Formula, Space group, Theory, Permittivity at 633 nm (ε1)
In4S, I4/m, ML-r²SCAN+rVV10, -12
RhZr2Se4, C2/m, ML-r²SCAN, 3
VCrRh, I4mm, ML-r²SCAN, 3
LaFe2Ag2, I4/mmm, ML-r²SCAN, -5
BaAg6In4, P-6, ML-r²SCAN, -15
Y2CuIr7Rh2, P4/mmm, ML-r²SCAN, -14
Ge6MgGa8, P63/mcm, ML-r²SCAN, -5
Sr2CuPt6Ga, R-3m, ML-r²SCAN, 0
MoRu6Al5, Immm, ML-r²SCAN, 12
Co2Te3I, Pa-3, ML-r²SCAN, 10
Ca3Ir4Si4, I-43m, ML-r²SCAN, 0
Y3HfPd12, P4/mmm, ML-r²SCAN, 23